Surrogate-model predictions

sapphire (aluminium oxide), defect pair of an interstitial Cu atom and a substitutional Cl impurity at the O site by ML-hybrid DFT (HSE06) → binding energy Eb for (Cl(O)–Cu(i))^•• from Cl(O)^• + Cu(i)^• (positive = bound) -0.01 eV
wurtzite ZnO (P63mc), Nb on Zn's site next to Sn on Zn's site by ML-hybrid DFT (HSE06) (remark: shallow levels aren't counted) → triple donor level (+3/+2) above Ev 1.72 eV